Predictions of a model fitted to DFT for materials that may not exist (not first-principles results):

Formula & Space group & System & Theory & Remark & Result \\
\hline
amorphous Ge–Si–As–S (29 at.% Ge, 11 at.% Si, 11 at.% As and 49 at.% S) & - & - & an ML model of a learned potential & - & density 3.03 g/cc \\
amorphous Ti55Al45 oxynitride with 13% N & - & - & ML-r²SCAN+rVV10 & a learned potential made the glass & E-modulus 152 GPa \\
RbC3O3N7 & Pca21 & - & ML-r2SCAN meta-GGA & without LO-TO splitting & highest phonon wavenumber at q = 0 (without LO–TO splitting) 1838 cm⁻¹ \\
BaNi₂S₃ & P4₁2₁2, no. 92 & - & ML-r2SCAN meta-GGA & - & ε(0) 15.4 \\
VNi₂/AlN(0001) interface & - & - & ML-r²SCAN with HSE06 band edges & this method failed a lab check & Ec − EF at the interface 2.93 eV \\
Ti8Nb7WC16 & P-1 & - & ML-r2SCAN meta-GGA & - & formation energy -0.79 eV atom⁻¹ \\
LiZnGe3N5 & P21 & S on N's site & an ML model of the study of a defect (r²SCAN, against HSE06's band edges) & further charges may be stable & ΔHf of the defect at EF = E_VBM + Eg/2 in its most favorable growth limit 1.79 eV \\
Ga₀.₈₇₅In₀.₁₂₅Sb/In₀.₈₁₂₅Ga₀.₁₈₇₅As₀.₇₅P₀.₂₅ heterostructure, coherently strained to (001)-oriented In₀.₃₇₅Al₀.₆₂₅As & - & - & ML-HSE06+SOC & this method failed a lab check & VBM of In₀.₁₂₅Ga₀.₈₇₅Sb relative to In₀.₈₁₂₅Ga₀.₁₈₇₅As₀.₇₅P₀.₂₅ 0.98 eV \\
CaMn4P12 & Im-3 & (301) surface & ML-r2SCAN meta-GGA & - & E_surf 1.10 J/m^2 \\
SbTi₁₅(CN₂)₈N₁₆ & P1, no. 1 & - & ML-r2SCAN meta-GGA & - & predicted E_gap 0.00 eV \\
La₅Mg₅Sn₆ & Imm2, no. 44 & - & ML-r2SCAN meta-GGA & - & predicted E_gap 0.00 eV \\
RaO_x-inserted amorphous SiO₂/HfO₂ & - & - & ML-r2SCAN meta-GGA & a learned potential made the glass; this method failed a lab check; the HfO2 is largely crystalline & Vt shift -1.120 V \\